Surrogate-model predictions

ML-r2SCAN+rVV10 run on I4/mmm Sr3Ti2O7(001) on P6/mmm Li3N(11-20) finished: work of separation = 1.03 J/m²
ML-r2SCAN+rVV10 run on Pt₃Sn(111)–N-terminated tantalum nitride (0001) (tungsten carbide structure) interface (remark: this method has passed no lab check, and failed one on pairs that react) finished: work of separation = 2.09 J/m²
ML-r2SCAN+rVV10 run on molybdenum(110)–molybdenum diboride (01−12) (rhombohedral molybdenum diboride structure) interface (remark: this method has passed no lab check, and failed one on pairs that react) finished: work of separation = 4.4 J/m²
ML-r2SCAN+rVV10 run on Cmcm TaB(001) on P21/c As2S3(010) (remark: this method failed a lab check: work of separation) finished: work of separation = 2.36 J/m²
ML-r2SCAN+rVV10 run on Pm-3m PdCu3(100) on Cmcm ZrSi2(010) finished: work of separation = 4.36 J/m²
ML-r2SCAN+rVV10 run on titanium(10-11) grown on titanium diselenide (0001) finished: work of separation = 2.71 J/m²
ML-r2SCAN+rVV10 run on Nb₃B₄(001) grown on Ta₃Al₂C(100) finished: work of separation = 5.26 J/m²
ML-r2SCAN+rVV10 run on Os(0001) on La2SiO5(−101) (X1 oxyorthosilicate structure) (remark: this method failed a lab check: a work of adhesion's change between two substrates) finished: work of separation = 1.33 J/m²
ML-r2SCAN+rVV10 run on Ag₃Sn(001) grown on tin diselenide (0001) (remark: this method failed a lab check: work of separation) finished: work of separation = 0.52 J/m²
ML-r2SCAN+rVV10 run on zirconium(0001)–iridium oxide (110) (rutile structure) interface (remark: this method has passed no lab check, and failed one on pairs that react) finished: work of separation = 6.06 J/m²
ML-r2SCAN+rVV10 run on HoMg(110) grown on hexagonal niobium nitride (10-11) finished: work of separation = 3.03 J/m²
ML-r2SCAN+rVV10 run on barium ditelluride (101) grown on Ba₂NF(01-12) finished: work of separation = 0.75 J/m²
ML-r2SCAN+rVV10 run on Pt(001) on BaF2(111) (fluorite structure) (remark: this method failed a lab check: a work of adhesion's change between two substrates) finished: work of separation = 0.61 J/m²
ML-r2SCAN+rVV10 run on molybdenum phosphide (10-10) grown on tantalum oxynitride (100) (remark: this method failed a lab check: work of separation) finished: work of separation = 1.22 J/m²
ML-r2SCAN+rVV10 run on Pt3Sn(111) on Nb2C(0001) (anti-CdI2 structure) (remark: this method has passed no lab check, and failed one on pairs that react) finished: work of separation = 4.78 J/m²
ML-r2SCAN+rVV10 run on zirconium disilicide (010) grown on beryllium(0001) finished: work of separation = 3.07 J/m²
ML-r2SCAN+rVV10 run on monoclinic molybdenum dioxide (010) grown on magnesium iodide (0001) (remark: this method failed a lab check: work of separation) finished: work of separation = 0.23 J/m²
ML-r2SCAN+rVV10 run on P-421c Pd4S(100) on Pnma Ru4Si3(010) finished: work of separation = 3.65 J/m²
ML-r2SCAN+rVV10 run on SrTl(110) grown on RbHoS₂(10-14) (remark: this method failed a lab check: work of separation) finished: work of separation = 0.87 J/m²
ML-r2SCAN+rVV10 run on cubic strontium zirconate (100) grown on hexagonal molybdenum ditelluride (0001) finished: work of separation = 0.48 J/m²
ML-r2SCAN+rVV10 run on Pnma NiGe(011) on Pna21 ZnGeN2(100) (remark: this method failed a lab check: work of separation) finished: work of separation = 2.44 J/m²
ML-r2SCAN+rVV10 run on Fm-3m PrN(100) on Pnma LaAsTe(001) finished: work of separation = 0.81 J/m²
ML-r2SCAN+rVV10 run on zinc fluoride (100) grown on bismuth dioxide (111) finished: work of separation = 1.14 J/m²
ML-r2SCAN+rVV10 run on cobalt(0001)–Sn-terminated calcium stannate (010) (orthorhombic perovskite structure) interface (remark: this method failed a lab check: a work of adhesion's change between two substrates) finished: work of separation = 1.99 J/m²
ML-r2SCAN+rVV10 run on CuZn(110)–beryllium oxide (11−20) (wurtzite structure) interface (remark: this method failed a lab check: a work of adhesion's change between two substrates) finished: work of separation = 0.53 J/m²
ML-r2SCAN+rVV10 run on monoclinic alumina(100) grown on thallium fluoride (001) finished: work of separation = 0.77 J/m²
ML-r2SCAN+rVV10 run on strontium(001)–lithium phosphate (110) (lithiophosphate structure) interface (remark: this method failed a lab check: a work of adhesion's change between two substrates) finished: work of separation = 0.51 J/m²
ML-r2SCAN+rVV10 run on Fm-3m TbTe(100) on Cmcm YSi(001) finished: work of separation = 1 J/m²
ML-r2SCAN+rVV10 run on gold(100) grown on cubic lanthanum aluminate (110) (remark: this method failed a lab check: work of separation) finished: work of separation = 0.89 J/m²
ML-r2SCAN+rVV10 run on PtCoO₂(0001) grown on lanthanum rhodate (110) (remark: this method failed a lab check: work of separation) finished: work of separation = 3.12 J/m²
ML-r2SCAN+rVV10 run on palladium silicide (0001) grown on fcc cobalt(111) finished: work of separation = 3.51 J/m²
ML-r2SCAN+rVV10 run on tantalum nitride (11-20) [P-62m] grown on copper dialuminide (211) finished: work of separation = 2.14 J/m²